ML-r2SCAN+rVV10 gives amorphous Pb60Sr35Ca5 oxide (remark: a learned potential made the glass) a density of 6.79 g/cm³.

ML-r2SCAN predicts that Tl2Pt3GeS6 [P-3m1] has an ε(0) of 16.8.

ML-r2SCAN+rVV10 with HSE06 band edges gives single-layer GeSe in contact with Zn(101̄0) (remark: this method failed a lab check) a Schottky barrier to the conduction band of 0.85 eV.

ML-r2SCAN+rVV10 with HSE06 band edges gives BeO(101̄0) on a CeO₂(111) substrate a VBM of BeO relative to CeO₂ of -0.04 eV.

ML-HSE06 with spin–orbit coupling predicts that the Al₀.₀₆₂₅Ga₀.₉₃₇₅As₀.₆₈₇₅P₀.₃₁₂₅–Al₀.₁₂₅Ga₀.₈₇₅As₀.₇₅Sb₀.₂₅ heterointerface, pseudomorphic on GaAs(001) (remark: this method failed a lab check) has a CBM of Al₀.₁₂₅Ga₀.₈₇₅As₀.₇₅Sb₀.₂₅ relative to Al₀.₀₆₂₅Ga₀.₉₃₇₅As₀.₆₈₇₅P₀.₃₁₂₅ of -0.06 eV.

ML-r2SCAN predicts that tetragonal ScPt₆Ga [P4/mmm] has a plasma frequency ω_p of 4.39 eV.

ML-r2SCAN gives hexagonal Hf₈Zn₃CrGa₃Pt₂₇ [P6₃/mmc] a plasma frequency ω_p of 2.22 eV.

ML-r2SCAN predicts that the rhombohedral Li₂ZnIn₂ (011̄5) surface [R3̄m] has a surface energy of 0.51 J m-2.

ML-DD-RSH-CAM gives substitutional N on the S site in monoclinic Li₂CdSnS₄ [Pc] (remark: further charges may be stable) a (0/-) acceptor level above the valence band of 2.13 eV.

ML-r2SCAN predicts that orthorhombic LaY₁₀Al₆Ga₂₇Au [Imm2] has a resistivity ρ at 300 K of 40.9 μΩ cm.

ML-r2SCAN+rVV10 predicts that CsSnHBr6 [P-1] has an effective mass of holes of 4.8 m_0.

ML-HSE06 with spin–orbit coupling predicts that the Al₀.₂₅In₀.₇₅As–In₀.₆₈₇₅Ga₀.₃₁₂₅As₀.₄₃₇₅Sb₀.₅₆₂₅ heterointerface, pseudomorphic on GaSb(001) (remark: this method failed a lab check) has a VBM of In₀.₇₅Al₀.₂₅As relative to In₀.₆₈₇₅Ga₀.₃₁₂₅As₀.₄₃₇₅Sb₀.₅₆₂₅ of -0.51 eV.

an ML model of the study of adsorption in HSE06+D4 (starting from r2SCAN+rVV10's structures) gives the orthorhombic UCoZn (101) surface [Imma] an E_ads of CO (HSE06+D4) of -2.13 eV.

ML-r2SCAN+rVV10 with HSE06 band edges gives RuSb₂(110) on a BeTe(100) substrate a VBM of RuSb₂ relative to BeTe of 0.06 eV.

ML-r2SCAN+rVV10 gives tetragonal niobium pentafluoride (NbF₅) [I4/m] an effective mass of holes of 14.2 m_0.

ML-HSE06 gives triclinic cadmium ferrite (CdFe₂O₄) [P1̄] a high-frequency relative permittivity of 4.68.

ML-HSE06 with spin–orbit coupling predicts that In0.8125Al0.1875As/In0.0625Al0.9375As on InP(001) (remark: this method failed a lab check) has a VBM of In₀.₈₁₂₅Al₀.₁₈₇₅As relative to In₀.₀₆₂₅Al₀.₉₃₇₅As of 0.34 eV.

ML-HSE06 on a learned potential's paths gives vacancy-mediated O self-diffusion in rhombohedral CdSc₂SnO₆ [R3] (ion charge: -2, path: the easiest) a diffusion barrier of 1.01 eV.

ML-HSE06 gives monoclinic Lu₄MgO₇ [C2/m] a high-frequency relative permittivity of 3.70.

ML-r2SCAN predicts that ScGa₂ deposited on 4H-SiC(0001) has an interfacial energy of 1.53 J m-2.

ML-r2SCAN+rVV10 gives amorphous As23Sn8Te69 (remark: a learned potential made the glass) a density of 5.64 g/cm³.

ML-HSE06 with spin–orbit coupling predicts that MgS0.8125Se0.1875/ZnSe0.8125Te0.1875 on AlAs0.9375Sb0.0625(110) (remark: this method failed a lab check) has a VBM of MgS₀.₈₁₂₅Se₀.₁₈₇₅ relative to ZnSe₀.₈₁₂₅Te₀.₁₈₇₅ of -1.66 eV.

ML-HSE06 gives the triclinic Y₄Zr₃O₁₂ (031) surface [P1̄] (from the bulk band edges) an IP of 7.26 eV.

ML-r2SCAN+rVV10 predicts that rhombohedral KZn₄Sb₂P [R3̄m] has a bulk elastic modulus of 44.4 GPa.

ML-r2SCAN+rVV10 with HSE06 band edges gives the Ir₄Si₅(001)/CaMg₂Bi₂(0001) interface (remark: this method failed a lab check) a Schottky barrier to the conduction band of 0.64 eV.

ML-HSE06 with spin–orbit coupling gives the GaP₀.₅₆₂₅As₀.₄₃₇₅–Mg₀.₇₅Zn₀.₂₅Se heterointerface, pseudomorphic on GaAs(001) (remark: this method failed a lab check) a CBM of Zn₀.₂₅Mg₀.₇₅Se relative to GaAs₀.₄₃₇₅P₀.₅₆₂₅ of 0.01 eV.

ML-r2SCAN gives SrO2 [I4/mmm] an electronic part of the relative permittivity at the r²SCAN level of 3.08.

ML-r2SCAN+rVV10 with HSE06 band edges predicts that Pm-3m LaSn3(110) on R-3c RhF3(10-14) (remark: this method failed a lab check) has a Schottky barrier to the conduction band of 1.35 eV.

ML-r2SCAN+rVV10 predicts that non-crystalline Ta₃₅Sb₂₉Se₃₆ (remark: a learned potential made the glass) has a density of 8.52 g/cm³.

an ML model of the study of adsorption in HSE06 (starting from r2SCAN's structures) gives the (0001) surface of SrMg2As2 [P-3m1] an O adsorption energy (HSE06) of 1.04 eV.

ML-r2SCAN+rVV10 gives the (110) surface of LaHfZrBiAs2O12 [P2] a surface energy of 1.15 J m-2.

ML-r2SCAN+rVV10 gives La2Ga38Sb4As33Ru [Pmm2] a bulk elastic modulus of 72 GPa.